La3Ti2Ni5Ag4Rh (Immm)
functional: ML-DFT (r2SCAN)
absorption of a small sphere in water (400 to 700 nm): 14.4 μm²/μm³

La6FeSnGe2C2 (P3m1)
functional: ML-r2SCAN+rVV10
absorption of a small sphere in water (400 to 700 nm): 15.7 μm²/μm³

Mg4IrSn (C2/c)
functional: ML-DFT (r2SCAN)
absorption of a small sphere in water (400 to 700 nm): 15.3 μm²/μm³

V3Ru4Si (R-3m)
functional: ML-DFT (r2SCAN)
absorption of a small sphere in water (400 to 700 nm): 6.43 μm²/μm³

Zr3Si5 (Cmcm)
functional: ML-DFT (r2SCAN)
absorption of a small sphere in water (400 to 700 nm): 11.3 μm²/μm³

Ca3Pt4Si4 (I-43m)
functional: ML-DFT (r2SCAN)
absorption of a small sphere in water (400 to 700 nm): 19.8 μm²/μm³

Sc3Te4 (I-4)
functional: ML-DFT (r2SCAN)
absorption of a small sphere in water (400 to 700 nm): 9.2 μm²/μm³

Y5Ti8Sn2RhAu (P1)
functional: ML-DFT (r2SCAN)
absorption of a small sphere in water (400 to 700 nm): 16.7 μm²/μm³

Nb3SnMo3Pd (P1)
functional: ML-DFT (r2SCAN)
absorption of a small sphere in water (400 to 700 nm): 9.8 μm²/μm³

Ca2Ru2Ga2C (C2/m)
functional: ML-DFT (r2SCAN)
absorption of a small sphere in water (400 to 700 nm): 17.4 μm²/μm³

Mg2CdIn3S6 (P-3m1)
functional: ML-DFT (r2SCAN)
absorption of a small sphere in water (400 to 700 nm): 4.71 μm²/μm³

La2IrAs (Amm2)
functional: ML-DFT (r2SCAN)
absorption of a small sphere in water (400 to 700 nm): 12.6 μm²/μm³

Y6Zn5Si (Cmmm)
functional: ML-DFT (r2SCAN)
absorption of a small sphere in water (400 to 700 nm): 14.7 μm²/μm³

CaScZn3 (P321)
functional: ML-DFT (r2SCAN)
absorption of a small sphere in water (400 to 700 nm): 22.8 μm²/μm³

Ca2AgPd3Ga4 (P-4m2)
functional: ML-DFT (r2SCAN)
absorption of a small sphere in water (400 to 700 nm): 33.4 μm²/μm³

RhCu6Al (P4/mmm)
functional: ML-DFT (r2SCAN)
absorption of a small sphere in water (400 to 700 nm): 19.0 μm²/μm³

Ta4Zn5 (I4/mmm)
functional: ML-DFT (r2SCAN)
absorption of a small sphere in water (400 to 700 nm): 13.2 μm²/μm³

Ba2Pt4Zn3Si (P-4m2)
functional: ML-DFT (r2SCAN)
absorption of a small sphere in water (400 to 700 nm): 22.5 μm²/μm³

Mg2RhAuAl4 (Amm2)
functional: ML-DFT (r2SCAN)
absorption of a small sphere in water (400 to 700 nm): 16.5 μm²/μm³

Pt2RuSn (P4/mmm)
functional: ML-DFT (r2SCAN)
absorption of a small sphere in water (400 to 700 nm): 9.6 μm²/μm³

Hg4Pd2Al (I4/mmm)
functional: ML-DFT (r2SCAN)
absorption of a small sphere in water (400 to 700 nm): 19.5 μm²/μm³

Y2Sc4AlCu8 (C2/m)
functional: ML-DFT (r2SCAN)
absorption of a small sphere in water (400 to 700 nm): 23.9 μm²/μm³

MgPt9Al2 (P4/mmm)
functional: ML-DFT (r2SCAN)
absorption of a small sphere in water (400 to 700 nm): 10.5 μm²/μm³

Pt2AuZn4 (Cmmm)
functional: ML-DFT (r2SCAN)
absorption of a small sphere in water (400 to 700 nm): 24.1 μm²/μm³